Machine-learning estimates, not calculations

We ran ML-estimated HSE06 on vanadium at an interstitial site paired with chromium at an interstitial site in wurtzite GaN (P6$_3$mc, hexagonal) and found that its binding energy (positive if they attract) (Cr_i(0) + vanadium_i(0) → Cr_i–vanadium_i(0)) is 1.36 eV. When the (Co$_{i}$ + La$_{Hf}$) complex in ferroelectric orthorhombic HfO$_2$ is calculated with ML-predicted HSE06, the binding energy (positive if they attract) (between neutral defects) is 4.1 eV. We ran surrogate HSE06 on a defect pair of an Y dopant on a B site and a Zn dopant on a B site in c-BN and found that its binding energy (positive if they attract) (Fermi level at the conduction band's bottom) is -0.13 eV. We ran ML-estimated r2SCAN on P$_{i}$ diffusion in α-quartz SiO$_2$ (q = 0) and found that its migration barrier is 1.1 eV. We ran surrogate HSE06 on the (O$_{i}$ + N$_{i}$) complex in zincblende CdTe (F$\bar{4}$3m, cubic) and found that its binding energy (positive if they attract) (N_i(0) + O_i(0) → N_i–O_i(0)) is 0.47 eV. We ran estimated HSE06 on the (V$_{O}$ + Te$_{O}$) complex in α-Al$_2$O$_3$ (R$\bar{3}$c, rhombohedral) (remark: shallow levels aren't counted) and found that its transition level below conduction band (+1/0) is 3.75 eV. We ran estimated HSE06 on the (Zn$_{Ge}$ + Al$_{Ge}$) complex in diamond-cubic Ge (Fd$\bar{3}$m, cubic) (remark: shallow levels aren't counted) and found that its transition level above valence band (-2/-3) is 0.52 eV. When Zr migration by the vacancy mechanism in TaC (Fm-3m) (rock-salt, on C's site, paired with a vacancy of C) is calculated with ML-estimated r2SCAN, the migration barrier is 4.17 eV. When Pt on Si's site next to S on Si's site in 4H-SiC (P63mc) is calculated with estimated HSE06, the binding energy (positive if they attract) (Pt_Si(-1) + S_Si(+2) → Pt_Si–S_Si(+1)) is 1.21 eV. When the (F$_{i}$ + Te$_{O}$) complex in monoclinic ZrO$_2$ (P2$_1$/c, monoclinic) is calculated with ML-HSE06 (remark: shallow levels aren't counted), the transition level above valence band (+5/+3) is 0.9 eV. When the (Y$_{La}$ + Ba$_{Al}$) complex in rhombohedral LaAlO$_3$ is calculated with ML-HSE06, the binding energy (positive if they attract) (Fermi level at mid-gap) is 0.26 eV. When the (P$_{Be}$ + Cd$_{Be}$) complex in wurtzite BeO (P6$_3$mc, hexagonal) is calculated with ML-predicted HSE06 (remark: shallow levels aren't counted), the transition level above valence band (+3/+1) is 3.14 eV. We ran estimated HSE06 on the (Si$_{Zr}$ + La$_{Hf}$) complex in Hf1 O4 Zr1 (Pc, monoclinic) (chemically ordered alloy) (remark: shallow levels aren't counted) and found that its transition level above valence band (0/-1) is 1.09 eV. We ran ML-estimated HSE06 on C on O's site next to Si on Y's site in cubic Y2O3 (Ia-3) and found that its binding energy (positive if they attract) (C_O(-1) + Si_Y(+1) → C_O–Si_Y(0)) is 1.99 eV. We ran ML-estimated HSE06 on the (Li$_{i}$ + Bi$_{Si}$) complex in diamond cubic Si and found that its binding energy (positive if they attract) (Bi_Si(0) + Li_i(+1) → Bi_Si–Li_i(+1)) is -0.03 eV. When the (Si$_{Zn}$ + Nb$_{Zn}$) complex in zincblende ZnS is calculated with estimated HSE06 (remark: shallow levels aren't counted), the transition level above valence band (+1/0) is 2.6 eV. When Lu$_{i}$ diffusion in zircon-type ZrSiO$_4$ (q = +1) is calculated with estimated HSE06, the migration barrier is 0.43 eV. We ran estimated HSE06 on Ti on Ca's site next to interstitial H in CaF2 (Fm-3m) (remark: shallow levels aren't counted) and found that its transition level above valence band (0/-1) is 7.59 eV. When Sn on In's site next to interstitial Fe in bixbyite In2O3 (Ia-3) is calculated with estimated HSE06, the binding energy (positive if they attract) (Fermi level at the host's own trapped hole's level) is -1.49 eV. When Ta$_{i}$ diffusion in rutile SnO$_2$ (q = +1) is calculated with surrogate HSE06, the migration barrier is 1.63 eV. We ran surrogate HSE06 on the (F$_{i}$ + O$_{S}$) complex in tungstenite (WS$_2$) (P6$_3$/mmc, hexagonal) and found that its binding energy (positive if they attract) (O_S(0) + F_i(-1) → O_S–F_i(-1)) is 0.29 eV. When S$_{i}$ diffusion in rutile GeO$_2$ (q = +2) is calculated with estimated HSE06, the migration barrier is 1.64 eV. When Mn$_{i}$ diffusion in ordered zincblende SiGe (q = -1) is calculated with ML-estimated HSE06, the migration barrier is 0.74 eV. When Ti$_{i}$ diffusion in wurtzite AlN (q = +3) is calculated with ML-predicted HSE06, the migration barrier is 2.03 eV.